Surrogate-model predictions for possibly hypothetical materials (not first-principles results)

Within ML-r²SCAN+U, gillardite (Cu3Ni(OH)6Cl2) (remark: without LO-TO splitting) is found to have a top optical phonon of 3470 cm-1. Pm-3m MgPd(110) on Im-3 IrSb3(110) was studied in ML-r²SCAN+rVV10 with HSE06 band edges (remark: this method failed a lab check), where its electron barrier equals 0.80 eV. Within ML-r²SCAN+D3, amorphous Ge18Si14As34Te26Se8 (at.%) (remark: a learned potential made the glass) is found to have a formation energy of 0.04 eV/atom. Within ML-DFT (r2SCAN), Ce2Ir2Al (R32, rhombohedral) is found to have a bulk modulus of 107 GPa. Within ML-r²SCAN+rVV10, the (101) surface of LuAg16Ga7Al8S32 (I-4) is found to have a surface energy of 0.62 J/m2. Within ML-r²SCAN+U+rVV10, MnCo2O4 (Fd-3m) is found to have a shear modulus of 74 GPa. Within ML-r²SCAN+rVV10, AlFeCuBiTe5 (P-3m1) is found to have a predicted band gap of 0.00 eV. Ba9La3AlSe3S12 (P2/m, monoclinic) was studied in ML-r²SCAN+rVV10 (remark: without LO-TO splitting), where its top optical phonon equals 388 cm-1. Within ML-r²SCAN+rVV10, amorphous ZnO–In2O3–SnO2 (52.1 mol% ZnO, 21.2 mol% In2O3, 26.7 mol% SnO2) (remark: a learned potential made the glass) is found to have a density of 6.40 g/cm³. Within ML-DFT (r2SCAN), In3Se2S2 (Cm, monoclinic) is found to have an electronic permittivity by r2SCAN of 7.70. Within ML-DFT (r2SCAN), Mn7Cr2 (C2/m, monoclinic) is found to have a predicted band gap of 0.00 eV. Within ML-DFT (r2SCAN), the (010) surface of SrSiN2 (Cmce) is found to have an ionization energy of 1.91 eV. Within ML-r²SCAN+rVV10, amorphous Ta22C67H11 (at.%, ρ = 1.979 g/cm³) (remark: a learned potential made the glass) is found to have a formation energy of 0.14 eV/atom. Within ML-DFT (r2SCAN), a Ga3Nb12AsO36(010) slab (Cm, monoclinic) is found to have a surface energy of 0.99 J/m2. ReTcSe2S2 (P-1, triclinic) was studied in ML-DFT (r2SCAN), where its mean lattice thermal conductivity with one isotope of each element at 300 K by the Boltzmann equation in r2SCAN equals 27.9 W/(m K). N on Te's site in Zn2Te3O8 (C2/c) was studied in ML-r²SCAN with HSE06 band edges (remark: further charges may be stable), where its transition level above valence band (0/-1) equals 1.61 eV.